ML estimates (not calculations).

formula & symmetry & method & remark & result \\
\hline
La$_{0.5}$Bi$_{0.5}$AlO$_3$/K$_{0.5}$Ag$_{0.5}$Ta$_{0.5}$Nb$_{0.5}$O$_3$ interface on NdGaO$_3$(001) & - & an ML model of a dielectric-dependent hybrid + SOC & this method failed a lab check & conduction band offset ΔE$_c$ (positive if lower in the first layer) -1.21 eV \\
La$_3$O$_2$N & Pnma, No. 62 & ML-DFT (r2SCAN) & - & predicted VBM–CBM gap 0.00 eV \\
Pt3Sn(111) on YF3(111) (β-YF3 structure) & - & ML-r2SCAN+rVV10 with HSE06 band edges & - & electron injection barrier 4.79 eV \\
amorphous SiO$_2$–HfO$_2$ dielectric stack incorporating a layer of Yb–Pm–O with cation fractions of 75% Yb and 25% Pm & - & ML-DFT (r2SCAN) & a learned potential made the glass; this method failed a lab check; the HfO2 is largely crystalline & V$_{th}$ shift -0.340 V \\
Pd(100) contact to 1L SnS$_2$ & - & ML-r2SCAN+rVV10 with HSE06 band edges & this method failed a lab check & electron injection barrier 0.39 eV \\
Mn2BeSi & Amm2 & ML-DFT (r2SCAN) & - & predicted VBM–CBM gap 0.00 eV \\
amorphous Hf63Si19Lu18 oxide & - & ML-r2SCAN+rVV10 & a learned potential made the glass & energy of formation -3.59 eV/atom \\
Bi$_2$Y$_4$SiSe & P2/m, No. 10 & ML-r2SCAN+rVV10 & - & bulk modulus 67 GPa \\